ML-DFT-r2SCAN gives the copper aluminum zirconium selenide CuAlZrSe4 (space group Imma, orthorhombic) a θ_D of 286 K.

ML-r2SCAN+rVV10 gives La3Se2O (space group P-3m1, trigonal) a volume-normalised absorption cross-section of a small spherical particle in water over 700–1350 nm of 11.7 μm²/μm³.

ML-DFT-r2SCAN gives the francium lithium lead oxide Fr2Li14Pb3O14 (space group Immm, orthorhombic) a DOS-weighted average phonon frequency ω_av of 355 1/cm.

ML-DFT-HSE06 gives the (001) facet of magnesium cadmium zinc sulfide Mg2CdZnS4 (space group I-42m, tetragonal) (from the bulk band edges) an electron affinity (EA) of 3.45 eV.

ML-DFT-r2SCAN gives the lithium indium oxide Li3InO3 (space group P-1, triclinic) an energy separation to the next conduction band of 2.29 eV.

ML-DFT-r2SCAN gives the scandium yttrium oxide ScYO3 (space group R32, rhombohedral) (at T = 300 K) a frequency at 90% cumulative lattice thermal conductivity of 184 1/cm.

ML-DFT-r2SCAN gives the Fe-Pd-Mg compound Fe5Pd6Mg (space group Immm, orthorhombic) a degree of spin polarisation at the Fermi energy of -57 %.

ML-r2SCAN+rVV10, against HSE06's band edges predicts that an oxygen atom occupying a fluorine lattice site in trithiazyl trifluoride (space group R-3, rhombohedral) has a depth ΔE of the deepest defect level from the closer of E_c and E_v of 2.27 eV.